trigonal Au1 K3 Zr2 [P-3m1]; ML-r2SCAN; S-wave velocity VS: 1.4 km/s